ScGeTe3 (R-3, rhombohedral) / ML-r²SCAN+rVV10 shifted to the HSE06 gap / estimated onset above band gap: 0.386 eV
ordered ZnGa2Si0.75Ge0.25Sb4 (I-42m, tetragonal), at 300 K / ML-r2SCAN / isochoric heat capacity: 1.39 MJ/(m³ K)
Ac2O2(O2) (C2/m, monoclinic) / ML-r2SCAN / r2SCAN gap without the coupling: 3.92 eV
NbPd9In2 (P4/mmm, tetragonal) / ML-r2SCAN / width of hyperbolic range: 0.000 eV
In29Po21AsSe8 (I-4m2, tetragonal) / ML-r²SCAN+rVV10 / transverse sound speed: 1.39 km/s
Ti2TaAu9 (P4/mmm, tetragonal) / ML-r2SCAN / cohesive energy with spin-orbit coupling: 4.26 eV/atom
ordered AgSbTeSe0.5S0.5 (P3, trigonal) / ML-r2SCAN / electron density of states mass: 0.67 m_e
GeBiOx glass (Ge:Bi = 87:13) / ML-r²SCAN with HSE06's shift (remark: a learned potential made the glass; this method failed a lab check) / refractive index at 633 nm: 1.737
W2TiSe4S2 (P3m1) / ML-r²SCAN+rVV10 / hole mass (in the ab plane): 0.66 m_e
Sc6Bi3As2Te (C2/m, monoclinic) / ML-r2SCAN / reflectance (550 nm): 41.3 %
orthorhombic Li2NiO2 / ML-r2SCAN / minimum lattice thermal conductivity: 1.87 W/(m K)
LaOBr (001) [P4/nmm] on a MgSb2O6 (001) [P42/mnm] substrate / ML-r²SCAN+rVV10 / interface dipole: -0.65 eV
GaGeS2 (R-3m, rhombohedral) / ML-r²SCAN+rVV10 / formation energy with spin-orbit coupling: -0.36 eV/atom
LiZnP (110) [F-43m] on a KrF2 (101) [I4/mmm] substrate / ML-r²SCAN+rVV10 / interface dipole: -2.41 eV
Zn8AlSi2 (Immm) / ML-r2SCAN / density: 5.91 g/cm³
Sc4TaOs5 (P4/mmm, tetragonal) / ML-r2SCAN / absorption of a small sphere in water (700 to 1350 nm): 8.8 μm²/μm³